These calculated values have been blurred a little, so none is exact.

Here the interfacial segregation energy relative to bulk In0.5Ga0.5As for S in place of As at the interface of In0.5Al0.5As on In0.5Ga0.5As(001) (0.72×10¹⁴ per cm²) is given by approximate r2SCAN meta-GGA as about 0.0 eV.
Approximate PBE0 puts the (0/+1) thermodynamic transition level above the valence band edge for the complex formed by a C-for-N substitution and a C-for-N substitution in boron nitride (BN) (F-43m) at -0.10 eV.
In the case of the complex formed by an Al-for-Ge substitution and a Sb-for-Ge substitution in argutite (germanium oxide), the energy of the lowest-lying structure found with net charge 0 and pair distance 4.41 Å, referenced to the closest pair from approximate r2SCAN meta-GGA is about 0.13 eV.
The approximate r2SCAN meta-GGA result for the barrier to long-range migration in three dimensions of interstitial Sb diffusion in wurtzite beryllium monoxide (P63mc, +3 charge state) (remark: In r2SCAN a form with the displaced host atom further from the guest, or the host further rearranged, lies up to 0.1 eV below the lowest compact form) is about 2.11 eV.
If you need the energy of the lowest-lying structure found with net charge +2 and pair distance 3.83 Å, referenced to the closest pair for the complex formed by a F-for-O substitution and a Zr-for-In substitution in bixbyite indium sesquioxide, approximate r2SCAN meta-GGA gives -0.20 eV.
Turning to Cl on S's site next to Na on Zn's site in zinc-blende ZnS (F-43m), the approximate HSE06 hybrid DFT binding energy of the complex (positive if bound) for neutral defects amounts to about 4.40 eV.
System: Y6WO12(01-12) [R-3] grown on GaP(110) [F-43m]; functional: approximate r²SCAN+rVV10; work of separation (WoS): about 0.83 J/m².
For a system consisting of Hf on Al's site next to Hf on Al's site in alpha-Al2O3 (R-3c), the approximate HSE06 hybrid DFT (0/+1) thermodynamic transition level below the conduction band edge is 1.61 eV.
This section concerns a Σ11(113) rhodium grain boundary containing an interstitial boron impurity at site 1, whose grain boundary segregation energy per defect in approximate r²SCAN (Ansatz, on a learned potential's structure, mesh ang: 32) is -0.58 eV.
For a system consisting of the complex formed by a Be-for-Ga substitution and a N-for-O substitution in monoclinic gallia, the approximate r2SCAN meta-GGA energy of the lowest-lying structure found with net charge -2 and pair distance 3.4 Å, referenced to the closest pair is about -0.70 eV.
If approximate HSE06 hybrid DFT is used for the complex formed by a Be-for-Si substitution and a F interstitial defect in 4H-carborundum (remark: Be_Si–F_i can rearrange into a lower defect), the resulting (-3/-1) thermodynamic transition level above the valence band edge is 3.1 eV.
With approximate r²SCAN+rVV10 with HSE06 band edges, the hole barrier height for ZrO2(001) [P42/nmc] with a CuAu3(100) [Pm-3m] overlayer (remark: this method failed a lab check: a barrier's change between two metals on one substrate) is 4.79 eV.
For the segregation energy relative to bulk silicon of Cl as an interstitial at the interface of Si0.75Ge0.25 on Si(110) (1.19×10¹⁴ per cm²) (remark: the alloy is an ordered stand-in), approximate HSE06 hybrid DFT yields about -0.2 eV.
For the valence band step from LaOCl to SiH for the LaOCl/SiH vdW heterojunction (remark: this method failed a lab check: barrier for holes), the approximate r²SCAN+rVV10 with HSE06 band edges value is 3.0 eV.
Approximate HSE06 hybrid DFT | Cd replacing Al, Ga or In at the interface of In0.5Al0.5As grown on (001) In0.5Ga0.5As (1.44×10¹⁴ per cm²) | interfacial segregation energy relative to bulk In0.5Al0.5As | -0.18 eV
